These calculated values have been blurred a little, so none is exact

When the H interstitial paired with Sr at a site normally held by Hf at nearest-neighbour distance in o-HfO2 (Pca21) is calculated with approximate HSE06 (remark: the host may rearrange around Sr_Hf–H_i(+2); the host may rearrange around Sr_Hf(+1)), the binding energy of the pair in charge state +2 is 0.42 eV.
When migration of the vanadium interstitial in zinc oxide (P63mc) (wurtzite, q=+3, unpaired electrons: 2) is calculated with approximate r2SCAN (remark: In r2SCAN a form with the displaced host atom further from the guest, or the host further rearranged, lies up to 0.3 eV below the lowest compact form), the three-dimensional migration energy is 1.62 eV.
When Y on the Hf sublattice as a nearest neighbour of a single Mg atom replacing Hf in HfZrO4 (Pc) (an ordered alloy) is calculated with approximate HSE06 (remark: Mg_Hf–Y_Hf can rearrange into a lower defect), the 0/-1 ionization level above the VBM is 0.72 eV.
We ran approximate r2SCAN on C_int^+4 in In2O3 (Ia-3) (bixbyite) and found that its migration barrier (in all three dimensions) is 1.3 eV.
When the Ti_Si-V_Si complex in β-Si3N4 is calculated with approximate HSE06 (remark: the host may rearrange around Ti_Si–v_Si(-2); Ti_Si–v_Si(-4) may not be converged; Ti_Si–v_Si can rearrange into a lower defect), the location of ε(-2/-4) above the valence band edge is 2.65 eV.
When an O atom occupying an As site in zinc-blende AlAs is calculated with approximate HSE06, the ε(0/-1) measured down from the conduction band edge is 0.46 eV.
We ran approximate r2SCAN on the H interstitial, q = +1 in zircon, ZrSiO4 and found that its migration barrier (along [0 0 1]) is 1.02 eV.
We ran approximate r2SCAN on Pd atom at an interstitial site with charge 0 in Ga2O3 (β-phase) and found that its migration barrier (along [0 1 0]) is 0.06 eV.
We ran approximate HSE06 on an oxygen vacancy beside substitutional magnesium on the aluminum sublattice in α-Al2O3 and found that its binding energy (positive if they attract) (Mg_Al(-1) + v_O(0) → Mg_Al–v_O(-1)) is -0.07 eV.
When the 0 state of As atom at an interstitial site in Ge (Fd-3m) (diamond-cubic, unpaired electrons: 1) is calculated with approximate HSE06, the energy barrier for diffusion (excluding formation) (in all three dimensions) is 0.05 eV.
We ran approximate HSE06 on the Ga_As-Te_As pair in cubic GaAs and found that its +1/0 level below the conduction band minimum is 1.33 eV.
We ran approximate r2SCAN on migration of interstitial Ag in WS2 (P63/mmc) (bulk 2H, charge +1) and found that its migration barrier (within the (0 0 1) plane) is 0.1 eV.
When one Zn atom in place of a host Sn atom with Ga at a site normally held by Sn as its nearest neighbour in rutile SnO2 is calculated with approximate HSE06 (remark: the host may rearrange around Ga_Sn–Zn_Sn(-1)), the fixed-charge binding energy for Ga_Sn(-1) + Zn_Sn(0) → Ga_Sn–Zn_Sn(-1) is 0.85 eV.
We ran approximate HSE06 on interstitial hydrogen beside an O_P substitution in zinc-blende GaP (remark: at or just beyond a band edge in HSE06) and found that its transition level above valence band (0/-2) is 2.37 eV.
When Ge on Si's site next to interstitial Cl in c-Si is calculated with approximate HSE06, the binding energy in the neutral charge state is -0.2 eV.
When Y on La's site in hexagonal La2O3 is calculated with approximate HSE06 (remark: a level of Y_La(-1) may be missing), the thermodynamic charge transition level (0/-1) from the valence band is 5 eV.
We ran approximate r2SCAN on Cu migration by the interstitial mechanism in TiO2 (P42/mnm) (rutile, charge +2, unpaired electrons: 1) and found that its migration enthalpy (along [0 0 1]) is 0.71 eV.
When the Hf_Al-Si_Al complex in w-AlN is calculated with approximate HSE06, the equilibrium binding energy at the valence band's top is -0.57 eV.
When the nearest-neighbour pair of a vacancy left by a missing Zn atom and substitutional Li on the Zn site in zinc-blende ZnSe is calculated with approximate HSE06 (remark: Li_Zn–v_Zn can rearrange into a lower defect), the binding energy of the complex formed via Li_Zn(-1) + v_Zn(0) → Li_Zn–v_Zn(-1) is 0.34 eV.
When Be substituting for Ga and substitutional In on the Ga site side by side in wurtzite GaN is calculated with approximate HSE06, the binding energy, neutral complex from neutral partners is 0.05 eV.
When the Sr_Zr-Sr_Zr pair in monoclinic ZrO2 is calculated with approximate HSE06 (remark: the host may rearrange around Sr_Zr–Sr_Zr(0); the host may rearrange around Sr_Zr–Sr_Zr(-2)), the transition level below conduction band (0/-2) is 3.65 eV.
When O substituting for C beside B at a Si site in 4H-SiC is calculated with approximate HSE06 (remark: B_Si–O_C(-1) may not be converged; at or just beyond a band edge in HSE06), the E_C − ε(0/-1) is 0.21 eV.
When a single Sn atom replacing Ga as a nearest neighbour of a single Li atom replacing Zn in crystalline InGaZnO4, with Ga and Zn ordered in rows is calculated with approximate HSE06, the reaction energy gain for Li_Zn(0) + Sn_Ga(+1) → Li_Zn–Sn_Ga(+1) is -0.22 eV.
When a complex of Al substituting for Y and a F atom occupying an O site in cubic Y2O3 (Ia-3) is calculated with approximate HSE06, the CBM-referenced depth of ε(+1/0) is 0.92 eV.